Surrogate-model predictions

[ML-predicted r²SCAN+rVV10] film of bcc V (110) on C40 TaGe2 (10-11): interface separation energy = 3.94 J/m2
[ML-predicted r²SCAN+rVV10] Ta(110) on SiO2(101) (α-cristobalite structure) (remark: this method failed a lab check: a work of adhesion's change between two substrates): work of interfacial separation per unit area = 0.88 J/m2
[ML-predicted r²SCAN+rVV10] film of cubic ZrRu (110) on hexagonal Ru2B3 (10-11): interface separation energy = 4.73 J/m2
[ML-predicted r²SCAN+rVV10] film of hexagonal Ru (10-11) on tetragonal Zr2Ni (101): interface separation energy = 5.45 J/m2
[ML-predicted r²SCAN+rVV10] I4/mmm MoSi2(101) on P63/mmc Re(0001): interface separation energy = 4.6 J/m2
[ML-predicted r²SCAN+rVV10] Fd-3m HfMo2(100) on Pm-3n Nb3Au(100): interface separation energy = 5.65 J/m2
[ML-predicted r²SCAN+rVV10] film of cubic TiC (100) on tetragonal Ti2N (110): interface separation energy = 3.66 J/m2
[ML-predicted r²SCAN+rVV10] film of hexagonal Pt2B (0001) on orthorhombic NiSi (011): interface separation energy = 3.42 J/m2